Surrogate-model predictions

Formula	Symmetry	Case	Method	Remark	Result
monoclinic ZrO2	-	Cd on Zr's site next to Sc on Zr's site	ML-predicted HSE06	shallow levels aren't counted	0/-1 ionization level above the VBM 0.91 eV
α-GaN	-	extra Na atom between lattice sites with a single P atom replacing Ga as its nearest neighbour	ML-estimated HSE06	shallow levels aren't counted	ε(+3/+1) above the valence band maximum 2.28 eV
beta-Si3N4	-	As on Si's site next to a vacancy of Si	ML-estimated HSE06	shallow levels aren't counted	transition level above valence band (+1/0) 0.38 eV
beta-Ga2O3	C2/m	Zr_Ga-N_i complex	ML-estimated HSE06	shallow levels aren't counted	+1/0 level relative to the VBM 2.03 eV